Predictions of a model fitted to DFT for known or invented materials (not first-principles results).

La2CuB4O10 (space group Pmm2) / ML-r²SCAN / formation energy: -2.84 eV per atom
CoSi2 (110)/single-layer WSe2 / ML-r2SCAN+rVV10 with HSE06 band edges (remark: this method failed a lab check) / electron barrier: 0.86 eV
Ti2SnCO5 (space group Pm) / ML-r2SCAN+rVV10 / bulk modulus: 61 GPa
Sc4Pd2Ga5 (space group P2/m) / ML-r²SCAN / shear modulus: 42.4 GPa
P63/mmc Ti(10-11) on Fm-3m Pd(111) / ML-r2SCAN+rVV10 (remark: this method failed a lab check) / work of separation: 5.77 J/m²
hexagonal YCu5 (10-10) deposited on fcc Au (100), coincidence cell 2 / ML-r2SCAN+rVV10 (remark: this method failed a lab check) / work of separation: 3.23 J/m²
SrCaTl3BiO8 (space group R-3m) / ML-HSE06 / electronic permittivity: 5.19
Rb3InBi2 (space group Ibam), (101) surface, from the bulk band edges / ML-HSE06 / ionization energy: 2.96 eV
ThGaSi (space group Imma) / ML-r²SCAN / formation energy: -0.65 eV per atom
LaY2Be2ZnRe3B9 (space group Amm2) / ML-r²SCAN / estimated band gap: 0.00 eV
LuTi on amorphous Al2O3 with 4.5 O/nm² between them / ML-r²SCAN (remark: a learned potential made the glass) / unrelaxed work of separation: 3.45 J/m²
Te in Cu at 800 K / ML-r²SCAN / free energy of segregation to grain boundaries: -0.92 eV
Ca3Bi3Pd3Rh4 (space group P-42m), (100) surface / ML-RPBE / adsorption energy of CO by RPBE: -1.87 eV
amorphous titanium hafnium aluminum oxynitride (Hf/(Ti+Hf+Al) = 0.32, Al/(Ti+Hf+Al) = 0.12, N/(N+O) = 0.4) / ML-r²SCAN (remark: a learned potential made the glass) / static dielectric constant: 27.4
Ta2Se/single-layer ZrS2 / ML-r2SCAN+rVV10 / unrelaxed work of separation: 0.43 J/m²
Li3Sr2TaN4 (space group Pnnm) / ML-r²SCAN / estimated band gap: 2.89 eV
Ba2Ta5Mn3O15 (space group Im-3m) / ML-r²SCAN / shear modulus: 100 GPa
a-Se0.61Ge0.23Te0.16 / ML-r2SCAN+D3 (remark: a learned potential made the glass) / estimated gap without tail states: 1.53 eV
La3TaPt12 (space group P4/mmm) / ML-r²SCAN / plasma frequency: 3.24 eV
amorphous As47La45Ti8 oxynitride with 12% N / an ML model of a learned potential / density: 5.15 g/cm³
CoAl/AlN (0001) Schottky junction / ML-r2SCAN with HSE06 band edges (remark: this method failed a lab check) / electron barrier: 2.61 eV
YIr/GaN (000-1) Schottky junction / ML-r2SCAN with HSE06 band edges (remark: this method failed a lab check) / electron barrier: 1.01 eV
NaCl-type praseodymium phosphide / ML-r2SCAN+rVV10 / bulk modulus: 83 GPa
AcHfGe (space group Cmcm), (131) surface / ML-r²SCAN / work function: 3.07 eV
a-Al0.36Si0.33La0.17Mg0.14O1.6 / ML-r²SCAN (remark: a learned potential made the glass) / formation energy: -3.15 eV/atom
a-SiO2/a-HfO2 (oxide layer: 50% Eu + 50% Na) / ML-r²SCAN (remark: a learned potential made the glass; this method failed a lab check; the HfO2 is largely crystalline) / threshold shift: -1.084 V
ZrNH (space group F-43m), H self-interstitial / ML-r2SCAN with HSE06 band edges (remark: further charges may be stable) / transition level above valence band (0/-1): 2.38 eV
Co3TaSe4 (space group P-43m) / ML-r²SCAN (remark: without LO-TO splitting) / highest zone-center phonon: 294 cm⁻¹
BaCd(CO3)2 (space group R-3) / ML-r²SCAN / static dielectric constant: 10.2
Ca4As2Te (space group Fd-3m) / ML-HSE06 / estimated band gap: 2.26 eV
ordered KTbZn0.5Cd0.5Te3 (space group I-42d) / ML-r2SCAN+rVV10 / shear modulus: 16.2 GPa
SiTi4TaN8 (space group Amm2) / ML-r²SCAN / shear modulus: 151 GPa